Surrogate-model predictions

theta-Al₂O₃, complex of a Cd atom occupying an Al lattice site and Cu in an interstitial position
functional: surrogate HSE
remark: shallow levels aren't counted
transition level above valence band (0/-2): 6.3 eV

monoclinic HfO₂, complex of a Li atom occupying a Hf lattice site and a Mo atom occupying a Hf lattice site
functional: surrogate HSE
remark: shallow levels aren't counted
transition level above valence band (+1/-1): 1.22 eV

4H-SiC [P63mc], Sb on C's site next to Zn on Si's site
functional: estimated HSE
remark: shallow levels aren't counted
transition level above valence band (+2/+1): 0 eV

wurtzite ZnO [P63mc], interstitial H next to interstitial Li
functional: ML-estimated HSE
binding energy (positive if they attract) (H_i(+1) + Li_i(+1) + 2 e⁻ → H_i–Li_i(0)): -0.32 eV

h-BN, complex of a Cu atom occupying a B lattice site and a Na atom occupying a B lattice site
functional: surrogate HSE
binding energy (positive if they attract) (Cu_B(-2) + Na_B(-2) → Cu_B–Na_B(-4)): -1.74 eV

GaInO₄Zn [P2/m, no. 10], complex of an Al atom occupying a Ga lattice site and an O-on-In antisite defect, atomically ordered alloy
functional: ML-predicted HSE
binding energy (positive if they attract) (Al_Ga(0) + O_In(-1) → Al_Ga–O_In(-1)): 0.17 eV

cubic O₃Y₂, complex of a Ge atom occupying an Y lattice site and a Nb atom occupying an Y lattice site
functional: ML-predicted HSE
remark: shallow levels aren't counted
transition level above valence band (+3/+1): 3.2 eV

diamond-cubic C [Fd-3m, no. 227], Zn interstitial migration, q = +2
functional: ML-estimated HSE
migration barrier: 1.29 eV

HfO₄Zr [Pc, no. 7], complex of a Sc atom occupying a Zr lattice site and Cu in an interstitial position, atomically ordered alloy
functional: surrogate HSE
binding energy (positive if they attract) (between neutral defects): 4.67 eV

MgO [Fm-3m, no. 225], complex of an O vacancy defect and Cr in an interstitial position
functional: ML-HSE
binding energy (positive if they attract) (v_O(+1) + Cr_i(+1) → v_O–Cr_i(+2)): 0.72 eV

diamond-cubic Ge [Fd-3m, no. 227], migration of the Li_Ge–Vac_Ge pair, q = +1
functional: ML-predicted r²SCAN
migration barrier: 0.96 eV

m-O₂Zr, complex of a Mo atom occupying a Zr lattice site and C in an interstitial position
functional: ML-predicted HSE
remark: shallow levels aren't counted
transition level above valence band (-3/-4): 5.16 eV